Within ML-GGA-PBEsol, DyZn (Cmcm) is found to have a bulk resistivity at room temperature of 58 μΩ cm.
Within ML-r²SCAN, HoNi4P2 (P4_2/mnm, No. 136) is found to have a bulk resistivity at room temperature of 41.6 μΩ cm.
Co$_{9}$Si$_{6}$Pt$_{5}$ (P4/mmm) was studied in ML-r²SCAN, where its bulk resistivity at room temperature equals 32.9 μΩ cm.
Within ML-GGA-PBEsol, Fe$_{6}$Ge$_{2}$Si (Amm2) is found to have a bulk resistivity at room temperature of 51 μΩ cm.
Within ML-r²SCAN, La$_{2}$Pr$_{3}$Sn$_{4}$ (P2$_{1}$/c) is found to have a bulk resistivity at room temperature of 216 μΩ cm.
Sn$_{8}$O$_{3}$Se$_{2}$ (R$\bar{3}$m) was studied in ML-r²SCAN, where its bulk resistivity at room temperature equals 93 μΩ cm.
Ga2GePo (I-42d) was studied in ML-r²SCAN, where its bulk resistivity at room temperature equals 39.7 μΩ cm.
Mn$_{7}$B$_{2}$ (P$\bar{3}$m1) was studied in ML-GGA-PBEsol, where its bulk resistivity at room temperature equals 149 μΩ cm.
Within ML-GGA-PBEsol, CaCo$_{2}$Ge$_{2}$ (I4/mmm) is found to have a bulk resistivity at room temperature of 14.2 μΩ cm.
Within ML-r²SCAN, FeCo$_{8}$Ni$_{7}$Pt$_{2}$ (I4/mmm) is found to have a bulk resistivity at room temperature of 4.04 μΩ cm.
FeAl2 (Cmcm) was studied in ML-GGA-PBEsol, where its bulk resistivity at room temperature equals 42.2 μΩ cm.
CaYAu$_{2}$Ga$_{4}$ (Amm2) was studied in ML-GGA-PBEsol, where its bulk resistivity at room temperature equals 22.2 μΩ cm.
CoPt (Cmcm) was studied in ML-GGA-PBEsol, where its bulk resistivity at room temperature equals 5.0 μΩ cm.
Hf$_{5}$InN$_{4}$ (P31m) was studied in ML-r²SCAN, where its bulk resistivity at room temperature equals 47 μΩ cm.
Li$_{3}$Hg (Fm$\bar{3}$m) was studied in ML-r²SCAN, where its bulk resistivity at room temperature equals 20.5 μΩ cm.
Zr$_{3}$MgSn$_{2}$ (P$\bar{3}$m1) was studied in ML-r²SCAN, where its bulk resistivity at room temperature equals 47 μΩ cm.
Within ML-r²SCAN, TaRhGa$_{5}$ (P4/mmm) is found to have a bulk resistivity at room temperature of 27.5 μΩ cm.
Ba$_{2}$LaYGe$_{2}$Pd$_{2}$ (P$\bar{3}$m1) was studied in ML-r²SCAN, where its bulk resistivity at room temperature equals 104 μΩ cm.
TiZn$_{2}$Co (Pm) was studied in ML-r²SCAN, where its bulk resistivity at room temperature equals 45.2 μΩ cm.
Within ML-r²SCAN, BaRuCa2 (Cmcm) is found to have a bulk resistivity at room temperature of 62 μΩ cm.
Ca$_{2}$PdTe (Cmcm) was studied in ML-r²SCAN, where its bulk resistivity at room temperature equals 61 μΩ cm.
YPtPb (F-43m) was studied in ML-PBEsol with spin–orbit coupling, where its bulk resistivity at room temperature equals 35.3 μΩ cm.
Within ML-GGA-PBEsol, LaMn$_{2}$Si$_{2}$ (I4/mmm) is found to have a bulk resistivity at room temperature of 102 μΩ cm.
Within ML-GGA-PBEsol, CeCdZn (P63/mmc) is found to have a bulk resistivity at room temperature of 82 μΩ cm.